Surrogate-model predictions

1. ordered Hf<sub>0.5</sub>Zr<sub>0.5</sub>O<sub>2</sub> (Pc), Te dopant on an O site complexed with the Hf vacancy, alloy with ordered site occupancy: ML-estimated HSE06 binding energy (Te<sub>O</sub> (q = +2) + V<sub>Hf</sub> (q = -4) ⇌ (Te<sub>O</sub>-V<sub>Hf</sub>) (q = -2), energy cost of separating the pair) 4.38 eV
2. 4H-carborundum (P6<sub>3</sub>mc), vacancy-mediated Ti diffusion on the C sublattice, q = -4: ML-estimated HSE06 migration barrier 4.13 eV
3. alpha-quartz silicon(IV) oxide (P3<sub>2</sub>21), Zn dopant on a Si site complexed with K in an interstitial position: ML-predicted HSE06 (remark: shallow levels aren't counted) E<sub>c</sub> − ε(0/-) 5.94 eV
4. garnet Y<sub>3</sub>Al<sub>5</sub>O<sub>12</sub> (Ia-3d), diffusion of interstitial Ca, q = +2: estimated HSE06 migration barrier 0.86 eV
5. C (Fd-3m), Zn on C's site next to a vacancy of C: ML-estimated HSE06 binding energy (Zn<sub>C</sub> (q = 0) + V<sub>C</sub> (q = 0) ⇌ (Zn<sub>C</sub>-V<sub>C</sub>) (q = 0), energy cost of separating the pair) 7.87 eV
6. zinc blende Si<sub>0.5</sub>Ge<sub>0.5</sub>, Fe in an interstitial position complexed with Na in an interstitial position, alloy with ordered site occupancy: surrogate HSE06 binding energy (neutral pair from neutral constituents, energy cost of separating the pair) 0.18 eV
7. HfSiO4 (I41/amd), Ga on Si's site next to N on O's site: surrogate HSE06 (remark: shallow levels aren't counted) E<sub>c</sub> − ε(4+/3+) 5.85 eV
8. indium monophosphide (InP), B dopant on an In site complexed with a Sn dopant on an In site: ML-estimated HSE06 binding energy (neutral pair from neutral constituents, energy cost of separating the pair) -0.03 eV
9. alpha-tin(II) oxide, Re dopant on a Sn site complexed with a S dopant on an O site: ML-HSE06 binding energy (neutral pair from neutral constituents, energy cost of separating the pair) 0.13 eV
10. β-gallium sesquioxide, Ba dopant on a Ga site complexed with a Cl dopant on an O site: estimated HSE06 (remark: shallow levels aren't counted) ε(+/0) − E<sub>v</sub> 0.96 eV
11. CuAu-I ordered In<sub>0.5</sub>Ga<sub>0.5</sub>As (P-4m2), Ge dopant on an In site complexed with a Ni dopant on an In site, alloy with ordered site occupancy: ML-estimated HSE06 binding energy (Ge<sub>In</sub> (q = +1) + Ni<sub>In</sub> (q = -1) ⇌ (Ge<sub>In</sub>-Ni<sub>In</sub>) (q = 0), energy cost of separating the pair) 0.19 eV
12. sapphire (aluminum(III) oxide), Sn dopant on an Al site complexed with Li in an interstitial position: ML-predicted HSE06 (remark: shallow levels aren't counted) ε(0/2-) − E<sub>v</sub> 7.52 eV
13. ZrSiO4 (I41/amd), C on Si's site next to Hf on Zr's site: ML-HSE06 (remark: shallow levels aren't counted) ε(+/0) − E<sub>v</sub> 0.9 eV
14. germanium (Ge), vacancy-mediated Sb diffusion on the Ge sublattice, q = 0: ML-estimated HSE06 migration barrier 0.9 eV
15. zinc blende boron monoarsenide (F-43m), diffusion of interstitial Ge, q = 0: ML-r2SCAN migration barrier 1.48 eV
16. cubic diindium trioxide, Ti dopant on an In site complexed with Cu in an interstitial position: ML-HSE06 binding energy (Ti<sub>In</sub> (q = +1) + Cu<sub>i</sub> (q = +1) ⇌ (Ti<sub>In</sub>-Cu<sub>i</sub>) (q = +2), energy cost of separating the pair) -0.08 eV
17. C-type scandium sesquioxide, Cu dopant on a Sc site complexed with the O vacancy: ML-estimated HSE06 binding energy (Cu<sub>Sc</sub> (q = 0) + V<sub>O</sub> (q = +2) ⇌ (Cu<sub>Sc</sub>-V<sub>O</sub>) (q = +2), energy cost of separating the pair) 1.09 eV
18. h-boron nitride (P6<sub>3</sub>/mmc), O dopant on a N site complexed with Cu in an interstitial position: surrogate HSE06 (remark: shallow levels aren't counted) ε(2+/+) − E<sub>v</sub> 1.97 eV
19. gallium monoarsenide (GaAs), Nb dopant on a Ga site complexed with O in an interstitial position: ML-estimated HSE06 binding energy (neutral pair from neutral constituents, energy cost of separating the pair) 0.34 eV
20. gallium mononitride (GaN), Ga on the N site complexed with a P dopant on a N site: estimated HSE06 (remark: shallow levels aren't counted) ε(-/2-) − E<sub>v</sub> 3.09 eV
21. elemental silicon (Si), substitutional F dopant complexed with H in an interstitial position: ML-estimated HSE06 (remark: shallow levels aren't counted) ε(2+/+) − E<sub>v</sub> 0.49 eV
22. gallium(III) antimonide (GaSb), diffusion of interstitial Ar, q = 0: estimated r2SCAN migration barrier 0.97 eV
23. TaC (Fm-3m), Ge migration by the vacancy mechanism, rock-salt, on C's site, paired with a vacancy of C: ML-predicted r2SCAN migration barrier 4.19 eV
24. aluminium nitride (AlN), diffusion of interstitial Ti, q = +4: estimated r2SCAN migration barrier 2.09 eV
25. CoSi2 (Fm-3m), Cu migration by the vacancy mechanism, fluorite-type, on Si's site, paired with a vacancy of Si: ML-r2SCAN migration barrier 1.71 eV
26. zinc monoxide (ZnO), diffusion of interstitial N, q = -3: estimated r2SCAN migration barrier 1.66 eV
27. fluorite-type nickel disilicide (Fm-3m), vacancy-mediated Zn diffusion on the Si sublattice: ML-predicted r2SCAN migration barrier 1.76 eV
28. anatase (titanium(IV) oxide), Al dopant on a Ti site complexed with a Lu dopant on a Ti site: ML-predicted HSE06 (remark: shallow levels aren't counted) ε(+/0) − E<sub>v</sub> 0.73 eV
29. sinoite (disilicon dinitride oxide), Sn dopant on a Si site complexed with a Ti dopant on a Si site: ML-predicted HSE06 (remark: shallow levels aren't counted) ε(2-/3-) − E<sub>v</sub> 5.58 eV
30. tetragonal zirconium(IV) oxide (P4<sub>2</sub>/nmc), diffusion of interstitial Co, q = +3: surrogate r2SCAN migration barrier 2.68 eV
31. cadmium(II) telluride (CdTe), Cu dopant on a Cd site complexed with a Ni dopant on a Cd site: ML-HSE06 binding energy (E<sub>F</sub> at the CBM, energy cost of separating the pair) 0.02 eV
32. monoclinic hafnium(IV) oxide (P2<sub>1</sub>/c), Cr in an interstitial position complexed with H in an interstitial position: ML-predicted HSE06 (remark: shallow levels aren't counted) E<sub>c</sub> − ε(0/-) 1.4 eV